Machine-learning estimates for known or invented materials (not calculations):

| formula | symmetry | case | method | remark | result |
|---|---|---|---|---|---|
| Sr2CoUO6 | P21/c | U migration by the vacancy mechanism, charge: 2, path: the easiest | ML-r2SCAN+U on a learned potential's paths | - | migration barrier 2.93 eV |
| tetragonal MnPt4(121) surface | I4/m | - | ML-r2SCAN | - | H adsorption energy (r2SCAN) -0.58 eV |
| LuNiSb(110)/antimony telluride (0001) interface | - | - | ML-r2SCAN+rVV10 | this method failed a lab check | interfacial work of separation 1.06 J/m^2 |
| Zr4Ru3B | Pmmm | - | ML-r2SCAN | - | G 87 GPa |